{"formula": "amorphous Fe–La–Ni (49 at.% Fe, 33 at.% La and 18 at.% Ni)", "xc": "ML-DFT (r2SCAN)", "remark": "a learned potential made the glass", "per-atom formation energy [eV/atom]": 0.05}
{"formula": "amorphous In6Sb7Te50Se37", "xc": "ML-r2SCAN+rVV10", "remark": "a learned potential made the glass", "per-atom formation energy [eV/atom]": -0.03}
{"formula": "amorphous La54Al33Ta13 oxide", "xc": "ML-r2SCAN+rVV10", "remark": "a learned potential made the glass", "per-atom formation energy [eV/atom]": -3.53}
{"formula": "amorphous zinc tungsten oxide (W/(Zn+W) = 0.43)", "xc": "ML-r2SCAN+rVV10", "remark": "a learned potential made the glass", "per-atom formation energy [eV/atom]": -2.00}
{"formula": "amorphous Fe–Co–B (70 at.% Fe, 13 at.% Co and 17 at.% B)", "xc": "ML-DFT (r2SCAN)", "remark": "a learned potential made the glass", "per-atom formation energy [eV/atom]": 0.03}
{"formula": "amorphous SiZrON (31.9 at.% Si, 8 at.% Zr, 21.1 at.% O and 39.1 at.% N)", "xc": "ML-r2SCAN+rVV10", "remark": "a learned potential made the glass", "per-atom formation energy [eV/atom]": -1.79}
{"formula": "amorphous Si43Ta30Zr27 oxynitride with 56% N", "xc": "ML-r2SCAN+rVV10", "remark": "a learned potential made the glass", "per-atom formation energy [eV/atom]": -2.06}
{"formula": "amorphous B–Te–Se (48 at.% B, 30 at.% Te and 22 at.% Se)", "xc": "ML-r2SCAN+rVV10", "remark": "a learned potential made the glass", "per-atom formation energy [eV/atom]": -0.06}
{"formula": "amorphous gallium aluminum tungsten silicon oxide (Al/(Ga+Al+W+Si) = 0.25, W/(Ga+Al+W+Si) = 0.08, Si/(Ga+Al+W+Si) = 0.05)", "xc": "ML-r2SCAN+rVV10", "remark": "a learned potential made the glass", "per-atom formation energy [eV/atom]": -2.35}
{"formula": "amorphous Lu56Zr44 oxide", "xc": "ML-r2SCAN+rVV10", "remark": "a learned potential made the glass", "per-atom formation energy [eV/atom]": -3.74}
{"formula": "amorphous Ge36Si36Se28", "xc": "ML-r2SCAN+rVV10", "remark": "a learned potential made the glass", "per-atom formation energy [eV/atom]": -0.01}
{"formula": "amorphous indium zinc phosphorus oxide (Zn/(In+Zn+P) = 0.41, P/(In+Zn+P) = 0.14)", "xc": "ML-r2SCAN+rVV10", "remark": "a learned potential made the glass", "per-atom formation energy [eV/atom]": -1.88}
{"formula": "amorphous titanium magnesium tin oxide (Mg/(Ti+Mg+Sn) = 0.25, Sn/(Ti+Mg+Sn) = 0.14)", "xc": "ML-r2SCAN+rVV10", "remark": "a learned potential made the glass", "per-atom formation energy [eV/atom]": -3.04}
{"formula": "amorphous tantalum zirconium scandium oxide (Zr/(Ta+Zr+Sc) = 0.13, Sc/(Ta+Zr+Sc) = 0.06)", "xc": "ML-r2SCAN+rVV10", "remark": "a learned potential made the glass", "per-atom formation energy [eV/atom]": -3.14}
{"formula": "amorphous zinc tin titanium oxide (Sn/(Zn+Sn+Ti) = 0.14, Ti/(Zn+Sn+Ti) = 0.05)", "xc": "ML-r2SCAN+rVV10", "remark": "a learned potential made the glass", "per-atom formation energy [eV/atom]": -1.71}
{"formula": "amorphous AlSiCaON (16.5 at.% Al, 14.5 at.% Si, 10.3 at.% Ca, 48.1 at.% O and 10.6 at.% N)", "xc": "ML-r2SCAN+rVV10", "remark": "a learned potential made the glass", "per-atom formation energy [eV/atom]": -2.83}
{"formula": "amorphous WON (30.3 at.% W, 27.2 at.% O and 42.5 at.% N)", "xc": "ML-r2SCAN+rVV10", "remark": "a learned potential made the glass", "per-atom formation energy [eV/atom]": -1.17}
{"formula": "amorphous lanthanum gallium germanium oxide (Ga/(La+Ga+Ge) = 0.24, Ge/(La+Ga+Ge) = 0.16)", "xc": "ML-r2SCAN+rVV10", "remark": "a learned potential made the glass", "per-atom formation energy [eV/atom]": -3.05}
{"formula": "amorphous Au85Sc15 oxide", "xc": "ML-r2SCAN+rVV10", "remark": "a learned potential made the glass", "per-atom formation energy [eV/atom]": -1.08}
{"formula": "amorphous Ge–As–Se (52 at.% Ge, 20 at.% As and 28 at.% Se)", "xc": "ML-r2SCAN+rVV10", "remark": "a learned potential made the glass", "per-atom formation energy [eV/atom]": 0.00}
{"formula": "amorphous SiLaON (24.7 at.% Si, 12.2 at.% La, 54.3 at.% O and 8.8 at.% N)", "xc": "ML-r2SCAN+rVV10", "remark": "a learned potential made the glass", "per-atom formation energy [eV/atom]": -2.98}
{"formula": "amorphous Al–Nb–Zr (54 at.% Al, 32 at.% Nb and 14 at.% Zr)", "xc": "ML-DFT (r2SCAN)", "remark": "a learned potential made the glass", "per-atom formation energy [eV/atom]": -0.19}
{"formula": "amorphous titanium yttrium oxide (Y/(Ti+Y) = 0.4)", "xc": "ML-r2SCAN+rVV10", "remark": "a learned potential made the glass", "per-atom formation energy [eV/atom]": -3.58}
{"formula": "amorphous Fe41B43Ge10Hf6", "xc": "ML-DFT (r2SCAN)", "remark": "a learned potential made the glass", "per-atom formation energy [eV/atom]": -0.02}
{"formula": "amorphous titanium tin zinc oxide (Sn/(Ti+Sn+Zn) = 0.36, Zn/(Ti+Sn+Zn) = 0.17)", "xc": "ML-r2SCAN+rVV10", "remark": "a learned potential made the glass", "per-atom formation energy [eV/atom]": -2.52}
{"formula": "amorphous SiBC (atomic ratio Si:B:C = 5:13:82, density 2.049 g/cm³)", "xc": "ML-r2SCAN+rVV10", "remark": "a learned potential made the glass", "per-atom formation energy [eV/atom]": 0.53}
{"formula": "amorphous hafnium zirconium phosphorus titanium oxide (Zr/(Hf+Zr+P+Ti) = 0.13, P/(Hf+Zr+P+Ti) = 0.05, Ti/(Hf+Zr+P+Ti) = 0.04)", "xc": "ML-r2SCAN+rVV10", "remark": "a learned potential made the glass", "per-atom formation energy [eV/atom]": -3.64}
{"formula": "amorphous Ge–As–Se–S (4 at.% Ge, 15 at.% As, 63 at.% Se and 18 at.% S)", "xc": "ML-r2SCAN+rVV10", "remark": "a learned potential made the glass", "per-atom formation energy [eV/atom]": 0.01}
{"formula": "amorphous indium tin silicon oxide (Sn/(In+Sn+Si) = 0.08, Si/(In+Sn+Si) = 0.03)", "xc": "ML-r2SCAN+rVV10", "remark": "a learned potential made the glass", "per-atom formation energy [eV/atom]": -1.82}
{"formula": "amorphous aluminum germanium zirconium oxide (Ge/(Al+Ge+Zr) = 0.34, Zr/(Al+Ge+Zr) = 0.17)", "xc": "ML-r2SCAN+rVV10", "remark": "a learned potential made the glass", "per-atom formation energy [eV/atom]": -2.74}
{"formula": "amorphous magnesium niobium oxide (Nb/(Mg+Nb) = 0.12)", "xc": "ML-r2SCAN+rVV10", "remark": "a learned potential made the glass", "per-atom formation energy [eV/atom]": -2.89}
{"formula": "amorphous SrTiHfON (21.7 at.% Sr, 14 at.% Ti, 9.5 at.% Hf, 27.4 at.% O and 27.4 at.% N)", "xc": "ML-r2SCAN+rVV10", "remark": "a learned potential made the glass", "per-atom formation energy [eV/atom]": -2.38}